{"formula": "amorphous Si50H31Ti5O14 at 2.115 g/cm³", "xc": "ML-r²SCAN+rVV10", "remark": "a learned potential made the glass", "Young's modulus (Y) [GPa]": 73}
{"formula": "Sr2CaTaS4", "sg": "P2/m", "xc": "ML-r2SCAN", "estimated bandgap [eV]": 0.00}
{"formula": "PdS2 (palladium disulfide)", "sg": "Pa-3, no. 205", "case": "(100) surface", "xc": "ML-r2SCAN", "work function Φ [eV]": 5.03}
{"formula": "monolayer α-In2Se3 (tetrahedral In down) on IrO2(110)", "xc": "ML-r²SCAN+rVV10 with HSE06 band edges", "remark": "this method failed a lab check", "Φ_Bn [eV]": 0.74}
{"formula": "Fe53As(01-15) surface", "sg": "R32, no. 155", "xc": "ML-r2SCAN", "work function Φ [eV]": 4.05}
{"formula": "mullite-type Bi2Al4O9(010) covered by orthorhombic BaTiO3(100), lattice match 2", "xc": "ML-r²SCAN+rVV10 with HSE06 band edges", "valence band lineup (BaTiO3 measured from Bi2Al4O9) [eV]": 0.06}
{"formula": "ZnMn3TeO10", "sg": "P42nm, no. 102", "case": "at 300 K", "xc": "ML-r²SCAN+U", "k_L (no isotope scattering) [W m⁻¹ K⁻¹]": 12.8}
{"formula": "LiHgAsO4", "sg": "I-4, no. 82", "xc": "ML-r2SCAN", "m_e* [m_0]": 0.43}
{"formula": "W2Te2S(10-1) surface", "sg": "P21/m, no. 11", "xc": "ML-RPBE", "hydrogen adsorption energy calculated with the RPBE functional [eV]": 0.38}
{"formula": "CaYAlZnAs2S2", "sg": "P-1, no. 2", "xc": "ML-r²SCAN and r²SCAN+rVV10", "static relative permittivity": 15.2}
{"formula": "orthorhombic CaNb2O4(010) covered by tetragonal InGaP2(001) [zincblende (100)]", "xc": "ML-r²SCAN+rVV10 with HSE06 band edges", "valence band lineup (InGaP2 measured from CaNb2O4) [eV]": -0.90}
{"formula": "cubic BaS(100) on top of rhombohedral B(11-20)", "xc": "ML-r²SCAN+rVV10", "remark": "this method failed a lab check", "work of separation W_sep [J/m^2]": 1.29}